Surrogate-model predictions

- hexagonal NiAs(10-10) on β-Mo2N(001): ML-estimated r2SCAN+rVV10 work of separation 2.21 J/m²
- hexagonal Re(10-11) on tetragonal Co2B(101): ML-estimated r2SCAN+rVV10 work of separation 5.11 J/m²
- cubic Cu3Au(100) on cubic LaTe(100): ML-estimated r2SCAN+rVV10 work of separation 1.67 J/m²
- cubic Si(111) on monoclinic Cu2SiSe3(010): ML-estimated r2SCAN+rVV10 work of separation 1.58 J/m²
- fergusonite GdNbO4(22-1) on rhombohedral RbTmO2(10-14): ML-estimated r2SCAN+rVV10 work of separation 1.24 J/m²
- C15 ScNi2(100) on L12 CuAu3(111): ML-estimated r2SCAN+rVV10 work of separation 3.43 J/m²
- rhombohedral KHoS2(0001) on pyrochlore Lu2Sn2O7(110): ML-estimated r2SCAN+rVV10 work of separation 0.69 J/m²
- trigonal MgO2H2(0001) on cubic InSb(111)A: ML-estimated r2SCAN+rVV10 work of separation 0.3 J/m²
- P63/mmc C(0001) on P-3m1 BaMg2Sb2(0001): ML-estimated r2SCAN+rVV10 (remark: this method failed a lab check: work of separation) work of separation 0.29 J/m²
- Fd-3m YRh2(111) on P21/m ZrS3(001): ML-estimated r2SCAN+rVV10 (remark: this method failed a lab check: work of separation) work of separation 2.13 J/m²
- CrB-type TaB(010) on cubic CoSi2(110): ML-estimated r2SCAN+rVV10 work of separation 4.87 J/m²
- WC-type ZrTe(10-10) on perovskite YScO3(100): ML-estimated r2SCAN+rVV10 (remark: this method failed a lab check: work of separation) work of separation 0.43 J/m²